Li₃MnSbO₆ (space group #5) by ML-r2SCAN+U → hole density of states mass 6.9 m_e
Mg₂TaNb₃Cu₄O₁₆ (space group #12) by ML-r2SCAN+U → hole density of states mass 6.8 m_e